# ML estimates for real and hypothetical materials (not first-principles results)

When monoclinic Y6As5S [C2/m] is calculated with ML-DFT (r2SCAN), the absorptive part of the interband relative permittivity at 0.5 eV is 0.65. We ran ML-DFT (r2SCAN) on Sc3CoRh2Sb3 [P-62m] and found that its absorptive part of the interband relative permittivity at 0.5 eV is 15.3. We ran ML-DFT (r2SCAN) on orthorhombic Pd4PtZn3 [Pmmm] and found that its absorptive part of the interband relative permittivity at 0.5 eV is 55. We ran ML-DFT (r2SCAN) on hexagonal La2Mg3Al3Ge3 [P-62m] and found that its absorptive part of the interband relative permittivity at 0.5 eV is 35.7. We ran ML-DFT (r2SCAN) on orthorhombic HfNb2Al [Imma] and found that its absorptive part of the interband relative permittivity at 0.5 eV is 81. When tetragonal Ni6SnAs [P4/mmm] is calculated with ML-DFT (r2SCAN), the absorptive part of the interband relative permittivity at 0.5 eV is 27.4. When monoclinic Ni2Cu5Au5 [C2/m] is calculated with ML-DFT (r2SCAN), the absorptive part of the interband relative permittivity at 0.5 eV is 82. We ran ML-DFT (r2SCAN) on rhombohedral Sc4RhPdGa2 [R-3m] and found that its absorptive part of the interband relative permittivity at 0.5 eV is 68. We ran ML-DFT (r2SCAN) on trigonal CuIrAsO6 [P-31c] and found that its absorptive part of the interband relative permittivity at 0.5 eV is 16.8. We ran ML-DFT (r2SCAN) on orthorhombic Y3Cu2Ag9 [Immm] and found that its absorptive part of the interband relative permittivity at 0.5 eV is 109. When cubic NbHf2 [Fd-3m] is calculated with ML-DFT (r2SCAN), the absorptive part of the interband relative permittivity at 0.5 eV is 82. When Y3PbN [P1] is calculated with ML-r2SCAN+rVV10, the absorptive part of the interband relative permittivity at 0.5 eV is 32.8. When orthorhombic Ca3LaGaSb4 [Cmcm] is calculated with ML-DFT (r2SCAN), the absorptive part of the interband relative permittivity at 0.5 eV is 2.22. When hexagonal TaBi [P63/mmc] is calculated with ML-r2SCAN+rVV10, the absorptive part of the interband relative permittivity at 0.5 eV is 45.0. We ran ML-DFT (r2SCAN) on cubic SrRhZnGa [F-43m] and found that its absorptive part of the interband relative permittivity at 0.5 eV is 50. When Th3Sn2N2 [C2/m] is calculated with ML-r2SCAN+rVV10, the absorptive part of the interband relative permittivity at 0.5 eV is 18.1.